AlLiRuSi (space group P4mm, #99) by ML-r²SCAN → magnetisation 0.024 T
Cu₃Er₄HISi₃ (space group P1, #1) by ML-r²SCAN (remark: 4f moments left out) → magnetisation 0.031 T